Nb3Ga2N (P1) was studied in ML-r²SCAN, where its formation energy equals -0.7 eV/atom.

Within ML-r²SCAN, the (001) surface of Pd5SnIr (P4/mmm) is found to have an adsorption energy of H by r2SCAN of -0.5 eV.

Within ML-r²SCAN with HSE06 band edges, the HfAl3–O-terminated diamond(001) interface (remark: this method failed a lab check) is found to have an electron barrier of 2.9 eV.

Within ML-r²SCAN, Sr2Cu(VO4)2(023) surface (#12) is found to have a surface energy of 0.6 J/m2.

Ag at infinite dilution in In (#139) was studied in ML-r²SCAN, where its heat of solution from its element equals 0.3 eV.

monolayer α-In2Se3 (tetrahedral In down) on As(01-12) was studied in ML-r²SCAN+rVV10 with HSE06 band edges (remark: this method failed a lab check), where its electron barrier equals 0.5 eV.

C17H9Cl2NTe3Pb(111) surface (#2) (from the bulk band edges) was studied in ML-HSE06, where its ionization potential equals 5.5 eV.

The Mg_Li + Li_Mg antisite pair in Li5Mg2N3 (#160) (charge: 0) was studied in ML-r²SCAN, where its energy to exchange two nearby atoms equals 0.2 eV.

Li in W at 850 K was studied in ML-r²SCAN, where its free energy of segregation to grain boundaries equals -0.8 eV.

amorphous Ge–As–Sb (28 at.% Ge, 49 at.% As and 23 at.% Sb) was studied in ML-r²SCAN+D3 (remark: a learned potential made the glass), where its formation energy equals 0.0 eV/atom.

the interface between Ru3Sn and a-Al2O3, interfacial oxygen 7 nm⁻² was studied in ML-r²SCAN (remark: a learned potential made the glass; this method failed a lab check), where its effective work function equals 5.5 eV.

A Ca-on-Mg antisite (CaMg) in CaMg2N2 (#164) was studied in ML-DD-RSH-CAM (remark: further charges may be stable), where its transition level above valence band (+1/0) equals 0.4 eV.

Within ML-r²SCAN with hybrid band edges, the GaN/a-AlBO3 interface (remark: a learned potential made the glass; this method failed a lab check) is found to have an electron barrier of 3.8 eV.

Within ML-r²SCAN+rVV10, the V2AlC(0001) [P6_3/mmc]/Rb2PtC2(10-10) [P-3m1] interface (remark: this method failed a lab check) is found to have a work of separation of 0.6 J/m².

Within ML-HSE06 + spin-orbit coupling, the interface of InAs1−xPx (x = 0.125) with InxAl1−xAs (x = 0.0625) grown on GaAs(110) (remark: this method failed a lab check) is found to have a hole barrier from the first layer into the second of 0.8 eV.

A neutral Fe vacancy in Na2FeGeS4 (I-42m) (Fe-rich) was studied in ML-r²SCAN, where its formation energy equals 1.7 eV.

Within ML-r²SCAN, HfRuZn11 (#12) is found to have a bulk modulus of 119 GPa.

Nb8Zn10GaAu (#123) was studied in ML-r²SCAN, where its shear modulus equals 64 GPa.

K2MgBr4 (#55) was studied in ML-r²SCAN+rVV10, where its electron effective mass equals 0.4 m_e.

Within ML-r²SCAN, an amorphous SiO2/HfO2 stack with an oxide layer whose cations are 75% lithium and 25% radium (remark: a learned potential made the glass; this method failed a lab check; the HfO2 is largely crystalline) is found to have a threshold shift of -1.04 V.

Hg2MgTe3(100) surface (#36) was studied in an ML model of the study of adsorption in HSE06+D4 (starting from r²SCAN's structures), where its adsorption energy of S by HSE06+D4 equals 0.7 eV.

BaNb2Co (P2/m) was studied in ML-r²SCAN, where its mean linear thermal expansion at 300 K equals 10 ppm/K.

Within ML-r²SCAN+rVV10, I4/mmm In(101) on Fm-3m PbS(100) (remark: this method failed a lab check) is found to have a work of separation of 0.6 J/m².

A neutral Se vacancy in CuPdSeO (P4/n) (Se-rich) was studied in ML-r²SCAN, where its formation energy equals 2.2 eV.

Within ML-r²SCAN+rVV10, P63/mmc SrIn2P2(0001) on I-42d SiO2(100) (remark: this method failed a lab check) is found to have a work of separation of 1.9 J/m².

Within ML-r²SCAN+rVV10 with HSE06 band edges, BaTiO3(110) [P4mm] covered by Rb2HgO2(001) [I4/mmm] is found to have a valence offset (film less substrate) of 1.6 eV.

Within ML-r²SCAN, CaLa7Mg12Ga18 (#229) is found to have a plasma frequency of 3.2 eV.

Im-3m Na(110) on I4/mcm CuIn2(211) was studied in ML-r²SCAN+rVV10 (remark: this method failed a lab check), where its work of separation equals 1.1 J/m².

Within ML-HSE06, amorphous As59Ta32Ti9 oxynitride with 22% N (remark: a learned potential made the glass) is found to have an estimated gap with tail states of 3.2 eV.

Ti4ON3 (#221) was studied in ML-r²SCAN, where its mean linear thermal expansion at 300 K equals 8 ppm/K.

Within ML-r²SCAN with HSE06 band edges, an Ag interstitial defect (Ag_{i}) in ZnGa2Se4 (#82) (defect formation energy minimized over growth conditions) (remark: further charges may be stable) is found to have a formation energy with Fermi level in mid gap of 1.2 eV.

BiGeI7 (#4) was studied in ML-HSE06, where its electronic permittivity equals 5.4.